Approximate values from a learned model (not first-principles results)

- amorphous Zr46Al36Nb18 oxide: ML-r2SCAN+rVV10 (remark: a learned potential made the glass) formation energy -3.35 eV/atom
- non-crystalline Al₃₆.₇Sr₄.₁O₅₉.₂: ML-r2SCAN+rVV10 (remark: a learned potential made the glass) formation energy -3.25 eV/atom
- non-crystalline indium-silicon-selenium (32 at.% In, 7 at.% Si and 61 at.% Se): ML-r2SCAN+rVV10 (remark: a learned potential made the glass) formation energy -0.54 eV/atom
- non-crystalline In₃₀.₆Zn₈.₇Sn₂.₁O₅₈.₇: ML-r2SCAN+rVV10 (remark: a learned potential made the glass) formation energy -1.73 eV/atom
- amorphous Ta69Ge31 oxide: ML-r2SCAN+rVV10 (remark: a learned potential made the glass) formation energy -2.66 eV/atom
- non-crystalline tantalum-silicon-oxygen (34 at.% Ta, 58 at.% Si and 8 at.% O, 2.291 g/cc): ML-r2SCAN+rVV10 (remark: a learned potential made the glass) formation energy -0.24 eV/atom
- non-crystalline Hf₂₂.₆Ba₇.₈Bi₆.₇O₆₃: ML-r2SCAN+rVV10 (remark: a learned potential made the glass) formation energy -3.25 eV/atom
- amorphous Te32Ag35S33: ML-r2SCAN+rVV10 (remark: a learned potential made the glass) formation energy 0.02 eV/atom
- amorphous Ta83Ge11Ti6 oxide: ML-r2SCAN+rVV10 (remark: a learned potential made the glass) formation energy -2.91 eV/atom
- non-crystalline antimony-phosphorus-tellurium-sulfur (49 at.% Sb, 12 at.% P, 34 at.% Te and 5 at.% S): ML-r2SCAN+rVV10 (remark: a learned potential made the glass) formation energy 0.05 eV/atom
- non-crystalline SiC:H (45 at.% Si, 41 at.% C and 14 at.% H, 2.550 g/cc): ML-r2SCAN+rVV10 (remark: a learned potential made the glass) formation energy 0.12 eV/atom
- non-crystalline Hf₂₄.₁W₄.₆Ti₄.₃O₅₉.₆N₇.₄: ML-r2SCAN+rVV10 (remark: a learned potential made the glass) formation energy -3.21 eV/atom
- non-crystalline Zn₂₆.₃W₁₁.₈O₆₁.₈: ML-r2SCAN+rVV10 (remark: a learned potential made the glass) formation energy -1.90 eV/atom
- non-crystalline iron-scandium-nitrogen-hydrogen (69 at.% Fe, 11 at.% Sc, 13 at.% N and 7 at.% H, 2.488 g/cc): ML-r2SCAN+rVV10 (remark: a learned potential made the glass) formation energy 0.04 eV/atom
- amorphous Al46B27Si17Ti10 oxynitride with 40% N: ML-r2SCAN+rVV10 (remark: a learned potential made the glass) formation energy -2.22 eV/atom
- non-crystalline titanium-hydrogen (87 at.% Ti and 13 at.% H, 2.372 g/cc): ML-r2SCAN+rVV10 (remark: a learned potential made the glass) formation energy 0.08 eV/atom